Values estimated by a neural network for materials that may not exist

## tetragonal Bi-Pt-Au compound BiPt4Au (space group P4/mmm)
ML-DFT-r2SCAN results
heat of formation: -0.02 eV/atom

## orthorhombic cesium yttrium silver telluride CsY2Ag3Te5 (space group Cmcm)
ML-DFT-r2SCAN results
effective mass of electrons: 0.60 mₑ

## Sr4PtB3O14 (space group Pmna), neutral O vacancy, O-rich
ML-DFT-r2SCAN results
energy of formation: -0.16 eV

## monoclinic silver manganese oxide Ag3MnO4 (11-1) surface (space group C2/c)
ML-r2SCAN+rVV10 results
ionization potential (IP): 5.74 eV

## rhombohedral Ba-Ni-In-Ga compound Ba3NiIn3Ga2 (space group R-3m)
ML-DFT-HSE06 results
estimated energy gap: 0.00 eV

## cadmium(0001) deposited on zinc gallate (001) (spinel structure)
ML-r2SCAN+rVV10 with HSE06 band edges results
Schottky barrier to the conduction band: 0.75 eV

## trigonal La2In7Co4SnAu12 (space group P-3m1)
ML-DFT-r2SCAN results
estimated energy gap: 0.00 eV

## Se42Sb41P17 glass
ML-r2SCAN+rVV10 results
remark: a learned potential made the glass
mass density: 5.05 g/cm3

## amorphous Te19S81
ML-DFT-HSE06 results
remark: a learned potential made the glass
estimated band gap E_g excluding band-tail states: 2.25 eV

## tetragonal HfSeS (space group P42/mnm), temperature: 300
ML-DFT-r2SCAN results
mean κ_lat at 300 K with no phonon–isotope scattering (r2SCAN phonon BTE): 8.0 W/(m K)

## tetragonal titanium vanadium iron carbide Ti18VFeC20 (space group I4/m)
ML-DFT-r2SCAN results
heat of formation: -0.84 eV/atom

## Al2O3-Nb2O5 glass (31 mol% Nb2O5, balance Al2O3)
ML-r2SCAN+rVV10 results
remark: a learned potential made the glass
mass density: 3.85 g/cm3